A machine-learned model estimated all of the following values to approximate the stated functional; they are not calculations or measurements. Some random noise has been added.

Property: association energy (isolated defects minus complex) for neutral pair from neutral constituents; system: a pair made of a substitutional Na dopant and an interstitial B atom (Na(Si)–B(i)) in diamond cubic silicon; surrogate HSE06 value: about 4.69 eV.
For a substitutional Te impurity adjacent to a substitutional H impurity in α-germanium, the Eb (energy released on pairing) for neutral pair from neutral constituents at the surrogate HSE06 level of theory is 2.6 eV.
The predicted cumulative binding energy for a vacancy whose nearest neighbours include two Al and two P in diamond-cubic Ge (Fd-3m, #227) (remark: all defects neutral), using surrogate HSE06, is 3.46 eV.
System: Cr on Ge's site next to interstitial Hf in zinc-blende SiGe (F-43m, an ordered alloy); functional: surrogate HSE06; pairing energy for neutral pair from neutral constituents (positive means attraction): about 2.5 eV.
This section concerns the tungsten interstitial held at the vacancy-dopant cluster N4V in diamond cubic Si (Fd-3m), whose interstitial detachment energy (cost of moving the added interstitial far from the cluster, all species neutral) in surrogate HSE06 is about -0.2 eV.
Here the complex binding energy (neutral pair from neutral constituents, positive if bound) for a pair made of a Ru substitutional on Si and a Bi substitutional on Ge in zinc-blende Si0.5Ge0.5 (F-43m, ordered mixed crystal) is given by surrogate HSE06 as 1.5 eV.
System: Au<sub>Ge</sub>–Zr<sub>Ge</sub> in diamond-cubic germanium (Fd-3m); functional: surrogate HSE06; E<sub>b</sub> for neutral defects (> 0 is attractive): 1.1 eV.
For the complex formed when a single molybdenum interstitial joins a monovacancy with one Be substituted in its first shell in diamond cubic silicon, the surrogate HSE06 sequential binding energy (energy with which the preformed neutral cluster holds one further neutral interstitial) is about 2.7 eV.
